Throughout this document, values are a machine-learned model's estimates of what the named functional would produce, not calculations or measurements. Some random noise has been added.

As for one Au atom in an interstitial position and C on the Si sublattice on neighbouring sites in Si (Fd-3m), the binding energy (cost of moving the two defects far apart, all species neutral) with ML-predicted HSE06 comes out at -0.08 eV.
ML-predicted HSE06 predicts the binding energy for the Ni_i defect and substitutional Si on the O site side by side in Cu2O (remark: all defects neutral) to be about 1.9 eV.
Evaluating the segregation energy (negative when the best interface site is more stable than a site inside the semiconductor) for the amorphous Ho0.7Si0.3O1.41N0.16/Ge(001) heterointerface hosting a substitutional P atom (remark: an idealized interface; a learned potential made the glass) with ML-predicted r2SCAN gives about -1.93 eV.
For reference, the ML-predicted HSE06 pair binding strength (energy by which the neutral pair lies below its separate neutral constituents) for interstitial Li and Bi on a host lattice site side by side in Ge is 0.4 eV.
The neutral binding energy (referenced to the two isolated neutral defects, positive if pairing is favoured) for a pair of adjacent defects in SiGe comprising interstitial Ag and the Zr-on-Si substitution, according to ML-predicted HSE06, is 2.48 eV.
For the film-substrate work of separation (including relaxation, with the impurity remaining on the surface where it is more stable) for La(111) on Hf-ended HfB2(0001) (aluminium diboride structure) with Cr at an areal density of 5.2 nm^-2 between them (remark: not checked against measurements), the ML-predicted r2SCAN value is 2.81 J/m².
Within the ML-predicted r2SCAN approximation, the segregation energy (energy change on moving the dopant from inside the semiconductor to its most stable interface site) for interstitial Mn at an interface site in the Zr5Ge3/Si(001) stack (remark: an idealized interface) takes the value -2.5 eV.
ML-predicted HSE06 | F on the N sublattice next to an interstitial Li atom in cubic BN | pairing energy (isolated neutral defects minus neutral pair, positive if bound) | 2.1 eV
The predicted interstitial binding energy (relative to the existing neutral cluster and a distant neutral interstitial, positive if bound) for an extra Ag atom between lattice sites held at a vacancy whose nearest neighbours include one S in germanium, using ML-predicted HSE06, is 3.1 eV.
With the ML-predicted HSE06 functional, the capture energy (drop in energy on adding one neutral interstitial to the neutral cluster) for a vacancy decorated with three S on adjacent substitutional sites in germanium after capturing the Al interstitial works out to 2.9 eV.
This section concerns the Ni_i defect attached to the vacancy-centred S3V cluster in Si (Fd-3m), whose sequential binding energy (energy with which the preformed neutral cluster holds one further neutral interstitial) in ML-predicted HSE06 is about 1.76 eV.
ML-predicted HSE06 predicts the pair stabilization energy (energy saved by combining two neutral defects into a neutral complex) for the H_i defect immediately neighbouring the Si_O substitutional defect in In2O3 to be 0.8 eV.
Our ML-predicted HSE06 estimate of the defect-pair binding energy for the centre in Cu2O (Pn-3m) resulting from the capture of a single Ta interstitial by an empty O lattice site (remark: all defects neutral) is 0.6 eV.
For one W atom in an interstitial position at the interface between Hf5Si3 and Ge(001) (remark: an idealized interface), ML-predicted r2SCAN gives the segregation energy (dopant energy at the best interface site minus that inside the semiconductor) as about -2.63 eV.
